Note: every value here is a machine-learned estimate of the named method's result; none was calculated or measured. Some random noise has been added.

The value we adopt for the ML-predicted r2SCAN separation energy per unit area (after relaxation, impurity kept on the side that minimizes the energy) of the Cu(111)/Ti2N(111) (anti-rutile structure) interface with Zr at 0.45 monolayer coverage (remark: not checked against measurements) is 3.1 J/m².
For an interface between RuZn3 and Si(001) containing one Ni atom in an interstitial position (remark: an idealized interface), the segregation energy at the ML-predicted r2SCAN level of theory is -1.21 eV.
Modelling a single Nb interstitial and the Al interstitial side by side in zinc-blende ZnTe with ML-predicted HSE06, one finds that the neutral-pair binding energy (positive when the pair is more stable than its separate neutral parts) is 1.2 eV.
For a system consisting of a defect pair in SiGe with the Pd interstitial next to substitutional F on the Ge site, the ML-predicted HSE06 neutral binding energy (referenced to the two isolated neutral defects, positive if pairing is favoured) is 3.13 eV.
Using ML-predicted HSE06, we find that the binding energy (energy released when two neutral defects form a neutral pair) for a pair of adjacent defects in silicon comprising the Y-on-Si substitution and Sc at an interstitial site is about 2.48 eV.
The ML-predicted HSE06 result for the pair binding energy (neutral charge states, negative if unbound) of the first-neighbour pair formed by a single W atom replacing Si and substitutional Mn in Si (Fd-3m) is about 1.9 eV.
